Estimated by a model fitted to DFT

compound  system  functional  remark  +1/0 thermodynamic level below the CBM [eV]
α-quartz SiO2  Cr atom at an interstitial site beside an As atom occupying a Si site  ML-predicted HSE06  shallow levels aren't counted  3.49